{"formula": "NbAuBa2O6 (113) surface", "sg": "#11", "xc": "ML-r²SCAN", "ionization potential [eV]": 5.59}
{"formula": "Bi2Pt3S6", "sg": "P-3m1", "case": "(10-12) surface, from the bulk band edges", "xc": "ML-HSE", "ionization potential [eV]": 5.54}
{"formula": "Al5LiSe8 (001) surface", "sg": "#111", "xc": "ML-r²SCAN", "surface energy [J/m²]": 0.32}
{"formula": "ordered InTe0.125Se0.875", "sg": "#115", "xc": "ML-r²SCAN", "bulk modulus [GPa]": 23.3}
{"formula": "amorphous Ti68Nb22Bi7Lu3 oxide", "xc": "ML-r²SCAN", "remark": "a learned potential made the glass", "static dielectric constant": 30.0}
{"formula": "glassy Si16.8Hf16.8La8.4O13.9N44", "xc": "ML-r²SCAN+rVV10", "remark": "a learned potential made the glass", "density [g/cm³]": 6.74}
{"formula": "WCuAgTe4 (010) surface", "sg": "#23", "xc": "ML-r²SCAN+rVV10", "surface energy [J/m²]": 0.24}
{"formula": "Lu2O2Se", "sg": "P4/ncc", "xc": "ML-r²SCAN+rVV10", "shear modulus [GPa]": 51}
{"formula": "Mn2Sc3YS8", "sg": "#14", "xc": "ML-r²SCAN", "electronic permittivity by r2SCAN": 7.15}
{"formula": "film of CuRhO2(10-14) [R-3m] on zinc selenide (110) [F-43m]", "xc": "ML-r²SCAN+rVV10 with HSE06 band edges", "valence offset (film less substrate) [eV]": 0.05}
{"formula": "Fe2ScSN", "sg": "#63", "case": "neutral vacant S site (Va_S), S-rich", "xc": "ML-r²SCAN", "defect formation energy [eV]": 3.24}
{"formula": "Co12Ca2P7", "sg": "#174", "xc": "ML-r²SCAN", "plasma frequency [eV]": 1.41}
{"formula": "NiKH3", "sg": "#221", "xc": "ML-r²SCAN", "remark": "without LO-TO splitting", "top optical phonon [cm⁻¹]": 1350}
{"formula": "Zn17Pr2", "sg": "#166", "xc": "ML-r²SCAN", "shear modulus [GPa]": 61}
{"formula": "melt-quenched amorphous SiO2–Ta2O5 (95.8 mol% SiO2, 4.2 mol% Ta2O5)", "xc": "ML-r²SCAN+rVV10", "remark": "a learned potential made the glass", "Young's modulus [GPa]": 67}
{"formula": "Ce3LaK4S8", "sg": "#166", "xc": "ML-r²SCAN+rVV10", "mean electron mass [electron masses]": 3.4}
{"formula": "LaScO3/LaGa0.75Sc0.25O3 on Ba0.5Sr0.5TiO3(001)", "xc": "an ML model of a dielectric-dependent hybrid + SOC", "remark": "this method failed a lab check", "electron barrier from the first layer into the second [eV]": 0.16}
{"formula": "Zr2TlFe5Si2Ir", "sg": "#149", "xc": "ML-r²SCAN", "energy of formation [eV per atom]": -0.31}
{"formula": "Zn2HfGeO6", "sg": "P-1", "case": "Ge on Hf's site", "xc": "ML-HSE", "remark": "further charges may be stable", "transition level above valence band (0/-1) [eV]": 4.28}
{"formula": "GaZn3Ba3", "sg": "#12", "xc": "ML-r²SCAN", "energy of formation [eV per atom]": -0.25}
{"formula": "ruthenium(0001) contact to ML bismuth oxybromide", "xc": "ML-r²SCAN+rVV10 with HSE06 band edges", "remark": "this method failed a lab check", "electron barrier [eV]": -0.49}
{"formula": "xenon difluoride (101) [I4/mmm] contacted by protactinium nitride (110) [Fm-3m]", "xc": "ML-r²SCAN+rVV10 with HSE06 band edges", "remark": "this method failed a lab check", "electron barrier [eV]": 1.00}
{"formula": "crystalline Au3Cr on amorphous Al2O3", "xc": "ML-r²SCAN", "remark": "a learned potential made the glass; this method failed a lab check", "effective work function [eV]": 4.86}
{"formula": "film of VIr3 on aluminum nitride (000-1)", "xc": "ML-r²SCAN", "interface energy [J/m²]": 2.55}